These calculated values have been blurred a little, so none is exact.

Checked the approximate DFT-r2SCAN migration barrier along [0 0 1] for diffusion of interstitial Pd in rutile titania (P42/mnm, doubly positive) and got about 1.17 eV.
When migration of the Pt_Nb–Va_Nb pair in bcc niobium metal (Im-3m) is treated with approximate DFT-r2SCAN, the 3D migration barrier is 1.92 eV.
Note that the approximate DFT-r2SCAN migration energy barrier E_m parallel to the (0 0 1) plane for diffusion of interstitial Ga in 4H-silicon carbide (P63mc, triply positive) is 1.57 eV.
For the 3D migration barrier for diffusion of interstitial Mo in zincblende zinc(II) sulfide (F-43m, triply positive, unpaired electrons: 3), the approximate DFT-HSE06 value is 1.28 eV.
With the approximate DFT-r2SCAN functional, the migration barrier along [0 0 1] for diffusion of interstitial Pd in rutile stannic oxide (P42/mnm, doubly positive) works out to 0.9 eV.
For diffusion of interstitial F in bulk 2H-tungsten diselenide (P63/mmc, singly negative) (remark: r2SCAN's barrier changed by -0.10 eV from the smaller supercell to the larger, so it may not be converged in the cell's size), we find the approximate DFT-HSE06 migration energy barrier E_m parallel to the (0 0 1) plane to be about 1.67 eV.
Approximate DFT-HSE06 predicts the 3D migration barrier for Pt migration by the interstitial mechanism in Sc2O3 (Ia-3, bixbyite, charge 0) to be 0.8 eV.
In this work, the 3D migration barrier for diffusion of interstitial W in zincblende cadmium telluride (F-43m, singly positive, unpaired electrons: 3) (remark: The search reached its limit of time before it had tried every likely hop, so a lower path is likelier than usual; If the spin changes on the way, to 5 unpaired electrons, the barrier in r2SCAN could be as low as 0.75 eV) at the approximate DFT-r2SCAN level is 1.21 eV.
For the 3D migration barrier of diffusion of interstitial In in rhombohedral lanthanum aluminum oxide (R-3c, triply positive) (remark: The lowest form distorts the whole of the smaller supercell, so paths through it had only the larger one's lighter search), approximate DFT-r2SCAN yields 1.09 eV.
Note on vacancy-mediated vanadium diffusion on the Au sublattice in fcc gold (Fm-3m): 3D migration barrier with approximate DFT-r2SCAN is 0.39 eV.
According to approximate DFT-r2SCAN, the 3D migration barrier for diffusion of interstitial Sb in zincblende gallium(III) phosphide (F-43m, singly positive) equals 1.4 eV.
[approximate DFT-r2SCAN] The 3D migration barrier for migration of the Fe_Al–Va_Al pair in corundum aluminium oxide (R-3c, triply negative, unpaired electrons: 5) (remark: 1 of the search's elastic bands or relaxations gave no result, which could hide a lower path) is 2.02 eV.
For diffusion of interstitial Sn in ordered crystalline IGZO (P2/m, doubly positive) (remark: r2SCAN's barrier changed by -0.48 eV from the smaller supercell to the larger, so it may not be converged in the cell's size; In r2SCAN a form with the displaced host atom further from the guest, or the host further rearranged, lies up to 0.3 eV below the lowest compact form), approximate DFT-HSE06 gives the migration barrier along [0 1 0] as about 0.94 eV.
We consider Cl migration by the interstitial mechanism in InGaAs2 (P-4m2, ordered zinc-blende, charge -1) (remark: The lowest form's or the saddle's largest moves, in the smaller cell and then in HSE06, add up to over 0.8 Å, so HSE06's value is less sure), for which the approximate DFT-r2SCAN migration energy barrier E_m parallel to the (0 0 1) plane is 1.1 eV.
